Li$_2$MgZnF$_6$ [Fm$\bar{3}$m, cubic] | ML-r2SCAN+rVV10 | estimated band gap: 6.57 eV